Machine-learning estimates, not calculations

Pm-3m Ti3AlC(100) on Fm-3m Al(100) | ML-predicted r²SCAN+rVV10 | work of separation: 2.6 J/m^2
Im-3m Mo(110) on Pm-3m YMg(110) | ML-predicted r²SCAN+rVV10 | work of separation: 3.12 J/m^2
BiO2(11-1) grown on CaO(100) | ML-predicted r²SCAN+rVV10 | work of separation: 0.84 J/m^2
LuVO4(100) grown on LuPO4(100) | ML-predicted r²SCAN+rVV10 | work of separation: 1.82 J/m^2
P4/nmm SnO(001) on P21/m PbTi3O7(001) | ML-predicted r²SCAN+rVV10 | work of separation: 0.29 J/m^2
Sc(0001)–rock salt-type NbN(001) interface | ML-predicted r²SCAN+rVV10 (remark: this method has passed no lab check, and failed one on pairs that react) | work of separation: 3.19 J/m^2
Fd-3m NdMg2(110) on P21/m Ta2Se3(10-1) | ML-predicted r²SCAN+rVV10 | work of separation: 1.51 J/m^2
FePt(101) grown on CuAlTe2(110) | ML-predicted r²SCAN+rVV10 (remark: this method failed a lab check: work of separation) | work of separation: 1.54 J/m^2
NdPt2(110) grown on RbLaSe2(10-14) | ML-predicted r²SCAN+rVV10 (remark: this method failed a lab check: work of separation) | work of separation: 1.1 J/m^2
Ti2AlC(0001) grown on Ca3V2O8(201) | ML-predicted r²SCAN+rVV10 (remark: this method failed a lab check: work of separation) | work of separation: 2.64 J/m^2
tetragonal MoO2(100) grown on LaNi2(100) | ML-predicted r²SCAN+rVV10 | work of separation: 2.8 J/m^2
I-4 Ni3P(100) on P63/mcm Y5Ge3(10-10) | ML-predicted r²SCAN+rVV10 | work of separation: 3.38 J/m^2